Estimates from a network trained on simulations for possibly hypothetical materials

When Ba3MnTi2O9 (P63mc) is calculated with ML-r²SCAN+U, the electron eff. mass (ab plane) is 12 m₀.

When Sr2Pt2Ag (C2) is calculated with ML-DFT (r2SCAN), the Poisson's ratio (μ) is 0.33.

When Al8CuNb2 (C2/m, monoclinic) is calculated with ML-DFT (r2SCAN), the smallest principal Drude plasma energy ħω_p is 2.7 eV.

When Sn2AgTe3 (Immm, orthorhombic) is calculated with ML-DFT (r2SCAN), the lowest Drude plasma frequency is 3.7 eV.